Estimated by a model fitted to DFT

compound & symmetry & case & functional & migration barrier [eV] \\
\hline
AlAs & F-43m & F_As–V_As pair in the +3 charge state, zinc-blende & surrogate r2SCAN & 2.38 \\